{"compound": "Np5Si2Se", "space_group": "I4/mcm", "method": "ML-DFT-r2SCAN", "product of resistivity and electron mean free path along the least favourable axis [×10⁻¹⁶ Ω m²]": 37.5}
{"compound": "Cs2Sr2US6", "space_group": "C2/m", "method": "ML-r²SCAN+rVV10 shifted to the HSE06 gap", "birefringence Δn at 589 nm": 0.127}
{"compound": "Y3Ta5Ti10H12N4", "space_group": "P4/mmm", "method": "ML-DFT-r2SCAN", "product of resistivity and electron mean free path along the least favourable axis [×10⁻¹⁶ Ω m²]": 55}
{"compound": "MgGe7Te8", "space_group": "Cm", "system": "(010) surface plane", "method": "ML-r²SCAN+rVV10", "estimated band gap energy at the crystal face [eV]": 0.56}
{"compound": "CdZnS2", "space_group": "Pna21", "method": "ML-HSE06+D3", "estimated Eg (direct) [eV]": 2.77}
{"compound": "Fe7WCu8P12", "space_group": "Pm", "method": "ML-DFT-r2SCAN", "mass density [g/cc]": 6.78}
{"compound": "SrHfAs2O8", "space_group": "C2/m", "method": "ML-r²SCAN shifted to the HSE06 gap", "Vd": 52.5}
{"compound": "Ba2TiO4", "space_group": "I4/mmm", "method": "ML-r²SCAN+U shifted to the HSE06 gap", "direct-transition absorption onset at α = 1 × 10⁴ cm⁻¹ [eV]": 3.71}
{"compound": "CaBi2HfO6", "space_group": "R3", "method": "ML-DFT-r2SCAN", "polaron binding energy for electrons [meV]": 148}
{"compound": "MnRhTaO6", "space_group": "P21", "method": "ML-DFT-r2SCAN", "mean-field transition temperature TMF [K]": 85}
{"compound": "Pd(VF6)2", "space_group": "P4/mmm", "method": "ML-r²SCAN+rVV10", "largest atomic magnetic moment [Bohr magnetons]": 1.37}
{"compound": "La3AlO6", "space_group": "Cmc21", "method": "ML-DFT-r2SCAN", "average LO phonon energy [meV]": 61.4}